# Output of a DFT surrogate for real and hypothetical materials (not simulated directly)

FePd4Ag4 (I4/mmm)
functional: ML-r2SCAN
Fermi velocity v_F (rms): 7.1 ×10⁵ m/s

Pt4Au4In (I4/m)
functional: ML-r2SCAN
Fermi velocity v_F (rms): 6.9 ×10⁵ m/s

Cu7Mg3 (C2/m)
functional: ML-r2SCAN
Fermi velocity v_F (rms): 11 ×10⁵ m/s

Tb2BeGe2 (P4/mbm)
functional: ML-r2SCAN
Fermi velocity v_F (rms): 4.5 ×10⁵ m/s

Er6MnSn2 (P-62m)
functional: ML-r2SCAN+rVV10
Fermi velocity v_F (rms): 3.0 ×10⁵ m/s

Li2ThBe9 (R-3m)
functional: ML-r2SCAN
Fermi velocity v_F (rms): 4.4 ×10⁵ m/s

Ba6Y5Ge (Cmmm)
functional: ML-r2SCAN
Fermi velocity v_F (rms): 2.1 ×10⁵ m/s

Ba2SmAg3Sb4 (P-4m2)
functional: ML-r2SCAN+rVV10
Fermi velocity v_F (rms): 7.4 ×10⁵ m/s

SnAg3Se3 (R-3)
functional: ML-r2SCAN+rVV10
Fermi velocity v_F (rms): 3.5 ×10⁵ m/s

FeCoBi (P-62m)
functional: ML-r2SCAN
Fermi velocity v_F (rms): 3.5 ×10⁵ m/s

Sr3Ag3Zn (C2/m)
functional: ML-r2SCAN
Fermi velocity v_F (rms): 4.4 ×10⁵ m/s

SrNiPdIr5 (Imm2)
functional: ML-r2SCAN
Fermi velocity v_F (rms): 3.2 ×10⁵ m/s

Ca2AuIn7 (P-4m2)
functional: ML-r2SCAN
Fermi velocity v_F (rms): 9 ×10⁵ m/s

Sr2Pt3Ga (P63/mmc)
functional: ML-r2SCAN
Fermi velocity v_F (rms): 4.7 ×10⁵ m/s

AgV5 (P4/mmm)
functional: ML-r2SCAN
Fermi velocity v_F (rms): 2.3 ×10⁵ m/s

CuPd (P6_3/mmc)
functional: ML-r2SCAN
Fermi velocity v_F (rms): 6.4 ×10⁵ m/s

Mo3Rh3Pd2 (Immm)
functional: ML-r2SCAN
Fermi velocity v_F (rms): 4.4 ×10⁵ m/s

BaZnSb2 (I4/mmm)
functional: ML-r2SCAN
Fermi velocity v_F (rms): 10 ×10⁵ m/s

HfTi2Al (Cmcm)
functional: ML-r2SCAN
Fermi velocity v_F (rms): 2.1 ×10⁵ m/s

Mg4C2As (Cmcm)
functional: ML-r2SCAN
Fermi velocity v_F (rms): 4.7 ×10⁵ m/s

PtAuB4 (C2/m)
functional: ML-r2SCAN+rVV10
Fermi velocity v_F (rms): 6.7 ×10⁵ m/s

La8As3Te3Se (R-3m)
functional: ML-r2SCAN+rVV10
Fermi velocity v_F (rms): 3.7 ×10⁵ m/s

Ba6Ca20Ga8AgSn (Pmmm)
functional: ML-r2SCAN
Fermi velocity v_F (rms): 1.8 ×10⁵ m/s

SrNi6Sb4 (P-6m2)
functional: ML-r2SCAN
Fermi velocity v_F (rms): 3.9 ×10⁵ m/s

Fe4Rh4Ir5 (I4/m)
functional: ML-r2SCAN
Fermi velocity v_F (rms): 2.4 ×10⁵ m/s

MgY3Cu4 (I4/mmm)
functional: ML-r2SCAN
Fermi velocity v_F (rms): 4.7 ×10⁵ m/s

In14AgSn (I-4)
functional: ML-r2SCAN
Fermi velocity v_F (rms): 10 ×10⁵ m/s

TlCo2O4 (P2_1/m)
functional: ML-r2SCAN
Fermi velocity v_F (rms): 2.5 ×10⁵ m/s

Nb8In2Ni5Au5 (Pmmn)
functional: ML-r2SCAN
Fermi velocity v_F (rms): 3.1 ×10⁵ m/s

Y4Co19Ir (Cmmm)
functional: ML-r2SCAN
Fermi velocity v_F (rms): 2.5 ×10⁵ m/s

Tl2V9MoAs4Rh4 (Amm2)
functional: ML-r2SCAN
Fermi velocity v_F (rms): 2.0 ×10⁵ m/s

Th10Ti5As9 (Pnma)
functional: ML-r2SCAN
Fermi velocity v_F (rms): 1.9 ×10⁵ m/s